Predictions of a model fitted to DFT for materials that may not exist.

Calculations on P-4m2 InGaAs2(100) [zincblende (110)] on I-42d AgAlTe2(110) with ML-r2SCAN+rVV10 (remark: this method failed a lab check) yield a work per unit area to separate the interface into two free surfaces of 1.1 J/m^2.

Calculations on Immm RbO (011) grown on Pnma PtSi (101) with ML-r2SCAN+rVV10 (remark: this method failed a lab check) yield a work per unit area to separate the interface into two free surfaces of 0.6 J/m^2.

With ML-r2SCAN+rVV10, we obtain for Fd-3m ZrW2 (110) grown on P-3m1 BaMg2Sb2 (10-11) (remark: this method failed a lab check) a work per unit area to separate the interface into two free surfaces of 2.0 J/m^2.

With ML-r2SCAN+rVV10, we obtain for P-3m1 Mg3Nb6O11 (11-20) grown on P-3m1 CaO2H2 (0001) (remark: this method failed a lab check) a work per unit area to separate the interface into two free surfaces of 1.2 J/m^2.

With ML-r2SCAN+rVV10, we obtain for Fm-3m NdS (100) grown on P4/mbm V3B2 (100) (remark: this method failed a lab check) a work per unit area to separate the interface into two free surfaces of 2.3 J/m^2.

Calculations on R-3m Bi2GeTe4 (0001) grown on P63/mmc MoTe2 (0001) with ML-r2SCAN+rVV10 (remark: this method failed a lab check) yield a work per unit area to separate the interface into two free surfaces of 0.3 J/m^2.

With ML-r2SCAN+rVV10, we obtain for Pm-3m HoHg(100) on I-42d CuGaS2(101) (remark: this method failed a lab check) a work per unit area to separate the interface into two free surfaces of 2.8 J/m^2.

With ML-r2SCAN+rVV10, we obtain for P42/mnm RuO2 (110) grown on Fd-3m MgAl2O4 (100), coincidence cell 2 (remark: this method failed a lab check) a work per unit area to separate the interface into two free surfaces of 2.4 J/m^2.

With ML-r2SCAN+rVV10, we obtain for P213 FeSi(110) on P-3m1 HfSe2(0001) (remark: this method failed a lab check) a work per unit area to separate the interface into two free surfaces of 0.6 J/m^2.

Calculations on P63/mmc Cd(0001) on I-43d Sc4C3(100) with ML-r2SCAN+rVV10 (remark: this method failed a lab check) yield a work per unit area to separate the interface into two free surfaces of 1.7 J/m^2.

With ML-r2SCAN+rVV10, we obtain for Im-3m V (110) grown on P3121 Se (10-10) (remark: this method failed a lab check) a work per unit area to separate the interface into two free surfaces of 4.5 J/m^2.

With ML-r2SCAN+rVV10, we obtain for P21/c Ag2SiS3 (001) grown on I41/a SrMoO4 (001) (remark: this method failed a lab check) a work per unit area to separate the interface into two free surfaces of 0.5 J/m^2.

With ML-r2SCAN+rVV10, we obtain for P6/mmm TiB2 (10-12) grown on F-43m BN (100), coincidence cell 2 (remark: this method failed a lab check) a work per unit area to separate the interface into two free surfaces of 4.9 J/m^2.

With ML-r2SCAN+rVV10, we obtain for P63/mmc Al5C3N (0001) grown on P42/mnm MgF2 (100) (remark: this method failed a lab check) a work per unit area to separate the interface into two free surfaces of 0.6 J/m^2.

With ML-r2SCAN+rVV10, we obtain for P213 RuSi (110) grown on P-3m1 La2O3 (01-11) (remark: this method failed a lab check) a work per unit area to separate the interface into two free surfaces of 1.5 J/m^2.

Calculations on Fm-3m Pt (100) grown on P-42m AgIn5Se8 (001) with ML-r2SCAN+rVV10 (remark: this method failed a lab check) yield a work per unit area to separate the interface into two free surfaces of 1.7 J/m^2.

Calculations on P63mc CdSe(10-10) on Fm-3m BaO(100), fit 2 with ML-r2SCAN+rVV10 (remark: this method failed a lab check) yield a work per unit area to separate the interface into two free surfaces of 0.6 J/m^2.

With ML-r2SCAN+rVV10, we obtain for R-3m LiPb (11-20) grown on P-4m2 AlGaAs2 (001) [zincblende (100)] (remark: this method failed a lab check) a work per unit area to separate the interface into two free surfaces of 0.9 J/m^2.

Calculations on Fm-3m Na2S(110) on Fddd SrN6(011) with ML-r2SCAN+rVV10 (remark: this method failed a lab check) yield a work per unit area to separate the interface into two free surfaces of 0.6 J/m^2.

Calculations on P63/mmc Ru (0001) grown on P63/mcm Hf5Al3N (0001) with ML-r2SCAN+rVV10 (remark: this method failed a lab check) yield a work per unit area to separate the interface into two free surfaces of 5.0 J/m^2.

With ML-r2SCAN+rVV10, we obtain for P-4m2 HgCdTe2 (001) [zincblende (100)] grown on I-42d CuInS2 (101), coincidence cell 2 (remark: this method failed a lab check) a work per unit area to separate the interface into two free surfaces of 0.4 J/m^2.

With ML-r2SCAN+rVV10, we obtain for Fm-3m Pt (111) grown on P21/c LaTaO4 (001) (remark: this method failed a lab check) a work per unit area to separate the interface into two free surfaces of 1.3 J/m^2.

With ML-r2SCAN+rVV10, we obtain for P63/mmc Mg(10-11) on I4/mmm NbGa3(112) (remark: this method failed a lab check) a work per unit area to separate the interface into two free surfaces of 2.0 J/m^2.

With ML-r2SCAN+rVV10, we obtain for I41/amd Sn(110) on Fm-3m SrS(100) (remark: this method failed a lab check) a work per unit area to separate the interface into two free surfaces of 0.5 J/m^2.

With ML-r2SCAN+rVV10, we obtain for Fm-3m CaF2(111) on Cmc21 Mg2PN3(100) (remark: this method failed a lab check) a work per unit area to separate the interface into two free surfaces of 0.8 J/m^2.

With ML-r2SCAN+rVV10, we obtain for Fd-3m CoCr2O4 (100) grown on Fm-3m KI (110), coincidence cell 2 (remark: this method failed a lab check) a work per unit area to separate the interface into two free surfaces of 0.7 J/m^2.

Calculations on P-3m1 Ta2C (01-11) grown on P-3m1 Mg3Sb2 (0001), coincidence cell 2 with ML-r2SCAN+rVV10 (remark: this method failed a lab check) yield a work per unit area to separate the interface into two free surfaces of 1.7 J/m^2.

With ML-r2SCAN+rVV10, we obtain for R-3m CaGa2As2 (20-25) grown on R3c LiNbO3 (11-20) (remark: this method failed a lab check) a work per unit area to separate the interface into two free surfaces of 0.9 J/m^2.

Calculations on Pbcn AlTaO4 (010) grown on I-42d CuBSe2 (101) with ML-r2SCAN+rVV10 (remark: this method failed a lab check) yield a work per unit area to separate the interface into two free surfaces of 0.7 J/m^2.

With ML-r2SCAN+rVV10, we obtain for Cmcm Y3Ge4(001) on F-43m SiGe(110) (remark: this method failed a lab check) a work per unit area to separate the interface into two free surfaces of 1.9 J/m^2.

With ML-r2SCAN+rVV10, we obtain for Fm-3m Co2MnSi (111) grown on P63/mmc BN (0001), coincidence cell 2 (remark: this method failed a lab check) a work per unit area to separate the interface into two free surfaces of 0.6 J/m^2.

Calculations on I4/mmm Pa (101) grown on Pmn21 WTe2 (001) with ML-r2SCAN+rVV10 (remark: this method failed a lab check) yield a work per unit area to separate the interface into two free surfaces of 1.4 J/m^2.